Machine-learning estimates, not calculations

Within ML-estimated HSE06, Ga on Al's site next to N on O's site in alpha-Al2O3 in R-3c (remark: shallow levels aren't counted) is found to have a trap level E$_t$ − E$_v$ (−1/0) of 2.84 eV.

Within estimated HSE06, Zr on Hf's site next to interstitial Cr in monoclinic HfO2 in P21/c (remark: shallow levels aren't counted) is found to have a trap level E$_t$ − E$_v$ (−1/0) of 4.83 eV.

O on Si's site next to interstitial O in diamond cubic Si in Fd-3m was studied in ML-estimated HSE06 (remark: shallow levels aren't counted), where its trap level E$_t$ − E$_v$ (0/+1) equals 0.39 eV.